Surrogate-model predictions

Zr(0001) [P6$_{3}$/mmc]/MgPd(111) [Pm$\bar{3}$m] was studied in surrogate r2SCAN+rVV10, where its work of separation equals 3.33 J/m².

MgV$_{2}$O$_{6}$(001) [C2/m]/Na$_{3}$As(10$\bar{1}$0) [P6$_{3}$/mmc] was studied in surrogate r2SCAN+rVV10, where its work of separation equals 0.6 J/m².

Co(111) [Fm$\bar{3}$m]/PbS(100) [Fm$\bar{3}$m] was studied in surrogate r2SCAN+rVV10 (remark: this method failed a lab check: work of separation), where its work of separation equals 1.86 J/m².

Within surrogate r2SCAN+rVV10, NbGe$_{2}$(10$\bar{1}$0) [P6$_{2}$22]/ThTe(110) [Pm$\bar{3}$m] is found to have a work of separation of 2.25 J/m².